monolayer MoS2/Sb(0001) by ML-r2SCAN+rVV10 -> unrelaxed interfacial cleavage energy 0.3 J/m2
(0001)-oriented InGe2S surface (P-3m1), from the bulk band edges by ML-HSE -> VBM depth below vacuum 5.3 eV
monolayer GaTe/In(101) by ML-r2SCAN+rVV10 -> unrelaxed interfacial cleavage energy 0.3 J/m2
Ba2CoNbO6 (I4/mmm) by ML-r2SCAN+U -> effective hole mass 1.5 m_e